Estimates for ideal, clean interfaces

Formula & Functional & Remark & Ideal work of separation (W$_{sep}$) [J/m²] \\
\hline
NdHg(100) (Pm-3m)/SrTa$_{2}$O$_{6}$(100) (Pnma) interface & ML-r²SCAN+rVV10 & this method failed a lab check: work of separation & 1.65 \\
CaBr$_{2}$(100) (Pnnm)/ThOTe(001) (P4/nmm) interface & ML-r²SCAN+rVV10 & - & 0.24 \\
AuZn(100) (Pm-3m)/SrHg(110) (Pm-3m) interface & ML-r²SCAN+rVV10 & - & 2.04 \\
I-42d MgGeP2(001) on Fd-3m ZnGa2O4(100) & ML-r²SCAN+rVV10 & - & 2.47 \\